Estimated by a model fitted to DFT

Cmmm Ta5B6(010)/Pbam Ti9Se2(010) junction
functional: ML-estimated r2SCAN+rVV10
work of separation: 3.64 J/m2

film of Mg(0001) on diamond-structured C(110)
functional: ML-estimated r2SCAN+rVV10
remark: this method failed its lab check
work of separation: 2.89 J/m2

I4/mmm In(001)/P63/mmc Zn(0001) junction
functional: ML-estimated r2SCAN+rVV10
work of separation: 0.99 J/m2

Fm-3m ThN(100)/Fd-3m Bi2Ru2O7(100) junction
functional: ML-estimated r2SCAN+rVV10
work of separation: 4.8 J/m2

I4/m Zr5Te4(110)/Immm Li2PdO2(001) junction
functional: ML-estimated r2SCAN+rVV10
remark: this method failed a lab check: work of separation
work of separation: 0.98 J/m2

P6422 TaSi2(0001) on Fm-3m AcH2(110)
functional: ML-estimated r2SCAN+rVV10
work of separation: 1.93 J/m2

Pm-3m NdB6(111)/P63/mmc Os(0001) junction
functional: ML-estimated r2SCAN+rVV10
work of separation: 3.36 J/m2

R-3m LaCuO2(01-12) on I41/a CaWO4(101)
functional: ML-estimated r2SCAN+rVV10
work of separation: 0.96 J/m2